Estimates for ideal, clean interfaces

| Compound | Method | Remark | Result |
|---|---|---|---|
| titanium aluminide (101)/Mg-terminated aluminium diboride-structured magnesium diboride (0001) | ML-predicted r²SCAN+rVV10 | this method has passed no lab check, and failed one on pairs that react | interface separation energy 2.39 J m-2 |
| CaCd2As2(10-11) [P-3m1]/boron phosphide (110) [F-43m] stack | ML-predicted r²SCAN+rVV10 | - | work of separation per unit area 0.68 J m-2 |
| xenon(110) [Fm-3m]/RbLuO2(0001) [R-3m] stack | ML-predicted r²SCAN+rVV10 | - | work of separation per unit area 0.16 J m-2 |
| I4/mcm Ta2Ni(211) on Fm-3m InTe(110) | ML-predicted r²SCAN+rVV10 | - | work of separation per unit area 2.31 J m-2 |